Estimates from a network trained on simulations for materials that may not exist (not calculations)

(102) Zn3BeSe4 surface (I-42m), from the bulk band edges by ML-DFT-HSE06 -> ionization energy 6.32 eV
PrNO (C2/m), (001) surface, from the bulk band edges by ML-DFT-r2SCAN (remark: 4f levels left out) -> ionization energy 4.22 eV
(20-1) Cu2CdSiSe3S surface (Cm), from the bulk band edges by ML-DFT-r2SCAN -> ionization energy 5.15 eV
(100) Cd2ZnInGaAs2Se2S surface (Cm), from the bulk band edges by ML-DFT-r2SCAN -> ionization energy 5.29 eV
LaI3 (R-3), (10-17) surface, from the bulk band edges by ML-DFT-HSE06 -> ionization energy 7.13 eV
(021) AgNiPO4 surface (P21/c), from the bulk band edges by ML-DFT-r2SCAN -> ionization energy 6.37 eV
(010) KS2O2Cl7 surface (C2/c), from the bulk band edges by ML-r²SCAN+U+rVV10 -> ionization energy 7.12 eV
(11-20) La6SeO12 surface (R-3), from the bulk band edges by ML-DFT-HSE06 -> ionization energy 4.62 eV
Li4O(O2) (Pm), (001) surface, from the bulk band edges by ML-DFT-HSE06 -> ionization energy 4.55 eV
MgMoPtO6 (P21212), (001) surface, from the bulk band edges by ML-DFT-HSE06 -> ionization energy 8.40 eV
BaGe2O4 (P-1), (100) surface, from the bulk band edges by ML-DFT-r2SCAN -> ionization energy 5.33 eV
PrGaO3 (Pnma), (001) surface, from the bulk band edges by ML-DFT-r2SCAN (remark: 4f levels left out) -> ionization energy 6.57 eV
(1-10) LiScF6 surface (P-1), from the bulk band edges by ML-DFT-r2SCAN -> ionization energy 10.06 eV
(10-1) Mg3NiNb2O9 surface (P21), from the bulk band edges by ML-r²SCAN+U -> ionization energy 6.87 eV
(100) RaTm2O4 surface (Cmcm), from the bulk band edges by ML-DFT-r2SCAN (remark: 4f levels left out) -> ionization energy 3.90 eV
ZnHg4S5 (P3m1), (11-20) surface, from the bulk band edges by ML-r²SCAN+rVV10 -> ionization energy 5.59 eV
K2CaPbF6 (P21/c), (011) surface, from the bulk band edges by ML-DFT-HSE06 -> ionization energy 6.41 eV
(110) MgTaVRhIr2Sb3 surface (Cm), from the bulk band edges by ML-DFT-HSE06 -> ionization energy 4.50 eV
HgCd3Te4 (P-4m2), (112) surface, from the bulk band edges by ML-DFT-HSE06 -> ionization energy 5.60 eV
(001) Cu[B(OH)4]F surface (P4/n), from the bulk band edges by ML-DFT-r2SCAN -> ionization energy 6.05 eV
(101) MgBeO2 surface (I-42d), from the bulk band edges by ML-DFT-HSE06 -> ionization energy 6.89 eV
In2GeSe (I-42d), (102) surface, from the bulk band edges by ML-r²SCAN+rVV10 -> ionization energy 5.00 eV
(11-20) Mg4PdO6 surface (R-3c), from the bulk band edges by ML-DFT-HSE06 -> ionization energy 6.25 eV
(11-1) InTiF4 surface (C2/c), from the bulk band edges by ML-DFT-HSE06 -> ionization energy 5.39 eV